Machine-learning estimates, not calculations

Q: What does ML-r2SCAN+rVV10 give for cubic MgAu(111) covered by fcc Pt(100)?
A: The ideal work of separation is 3.6 J m-2.

Q: What does ML-r2SCAN+rVV10 give for orthorhombic Ir2Si(100) covered by bcc W(110)?
A: The ideal work of separation is 5.5 J m-2.

Q: What does ML-r2SCAN+rVV10 give for fcc Au(111) covered by tetragonal ZrS(001)?
A: The ideal work of separation is 1 J m-2.

Task: estimate the ML-r2SCAN+rVV10 result for V(110) on VN(110) (rock salt structure) (remark: this method has passed no lab check, and failed one on pairs that react).
Answer: ideal work of separation 5.3 J m-2

Q: What does ML-r2SCAN+rVV10 give for TiSi2(021) [Cmcm] covered by A15 Nb3Au(110)?
A: The ideal work of separation is 4.2 J m-2.

Q: What does ML-r2SCAN+rVV10 give for Pm-3m NbIr3(111) on P-3m1 HfTe2(0001)?
A: The ideal work of separation is 1.2 J m-2.

Q: What does ML-r2SCAN+rVV10 give for A15 Nb3Au(100) covered by orthorhombic NiGe(011)?
A: The ideal work of separation is 3.8 J m-2.

Q: What does ML-r2SCAN+rVV10 give for C15 MgCu2(111) covered by hexagonal Ti(0001)?
A: The ideal work of separation is 4.2 J m-2.

Task: estimate the ML-r2SCAN+rVV10 result for Tl(0001) on HfSi2(101) (C49 structure) (remark: this method has passed no lab check, and failed one on pairs that react).
Answer: ideal work of separation 1.3 J m-2

Task: estimate the ML-r2SCAN+rVV10 result for CsCl-type SmRh(100) covered by tetragonal Nb21S8(100).
Answer: ideal work of separation 3.7 J m-2

Task: estimate the ML-r2SCAN+rVV10 result for P-3m1 Ag2F(10-10) on Pnma PdSi(011).
Answer: ideal work of separation 2.1 J m-2

Task: estimate the ML-r2SCAN+rVV10 result for trigonal Mg3Nb6O11(01-12) covered by tetragonal TaMoN(001) (remark: this method failed a lab check: work of separation).
Answer: ideal work of separation 2.1 J m-2

Task: estimate the ML-r2SCAN+rVV10 result for orthorhombic CsO(010) covered by tetragonal CuAl2(101) (remark: this method failed a lab check: work of separation).
Answer: ideal work of separation 0.8 J m-2

Q: What does ML-r2SCAN+rVV10 give for Tl(0001) on YSi(111) (CrB structure) (remark: this method has passed no lab check, and failed one on pairs that react)?
A: The ideal work of separation is 1.1 J m-2.

Task: estimate the ML-r2SCAN+rVV10 result for triclinic HfZrO4(001) [baddeleyite (001)] covered by δ-NbN(100) (remark: this method failed a lab check: work of separation).
Answer: ideal work of separation 1.8 J m-2

Task: estimate the ML-r2SCAN+rVV10 result for cubic Ar(111) covered by fluorite-type NiSi2(111) (remark: this method failed a lab check: work of separation).
Answer: ideal work of separation 0.2 J m-2